Properties predicted by machine learning for materials that may not exist (not calculations).

Calculations on the ZnTe (001)–TiNi₂Ga interface with ML-r²SCAN yield a specific interfacial energy of 0.8 J/m2.

Calculations on the BeTe (001)–Ti₅Ge₃ interface with ML-r²SCAN yield a specific interfacial energy of 0.9 J/m2.

With ML-r²SCAN, we obtain for the AlN (0001)–VNi₂ interface a specific interfacial energy of 2.6 J/m2.

With ML-r²SCAN, we obtain for the Si (100)–Co₂Si interface, with Te segregation a specific interfacial energy of 0.8 J/m2.

With ML-r²SCAN, we obtain for the CdS (0001̄)–NbB₂ interface a specific interfacial energy of 0.3 J/m2.

Calculations on AuGa2 on H-terminated diamond(001) with ML-r²SCAN yield a specific interfacial energy of 0.9 J/m2.

With ML-r²SCAN, we obtain for Zr on β-Ga2O3(001) a specific interfacial energy of -5.1 J/m2.

Calculations on TiNiGa on AlN(0001) with ML-r²SCAN yield a specific interfacial energy of 2.2 J/m2.

With ML-r²SCAN, we obtain for AuCu on AlN(000-1) a specific interfacial energy of 1.8 J/m2.

Calculations on the CdSe (0001̄)–Fe₃Ge interface with ML-r²SCAN yield a specific interfacial energy of 1.8 J/m2.

Calculations on the ZnS (001)–Cr₃Si interface with ML-r²SCAN yield a specific interfacial energy of 2.0 J/m2.

Calculations on the InP (100)–HfW₂ interface with ML-r²SCAN yield a specific interfacial energy of 0.1 J/m2.